Estimated by a model fitted to DFT

surrogate HSE06 run on 4H-SiC, Ta interstitial in charge state +2 finished: migration energy = 2.21 eV
ML-predicted HSE06 run on tetragonal ZrO2, interstitially diffusing W carrying total charge +1 finished: migration barrier = 2.08 eV